R-3m Cs2O(0001) on P63mc ZnO(11-20) by ML-r2SCAN+rVV10 with HSE06 band edges → VBO (film − the substrate) 2.40 eV
P63/mmc MoTe2(0001) on R-3c Al2O3(01-12), fit 2 by ML-r2SCAN+rVV10 with HSE06 band edges → VBO (film − the substrate) 2.95 eV
Pmc21 AlInN2(110) [wurtzite (10-10)] on P4mm BaTiO3(110) by ML-r2SCAN+rVV10 with HSE06 band edges → VBO (film − the substrate) 1.84 eV
tetragonal PtS(101) grown on monoclinic ScTaO4(010) by ML-r2SCAN+rVV10 with HSE06 band edges → VBO (film − the substrate) 2.89 eV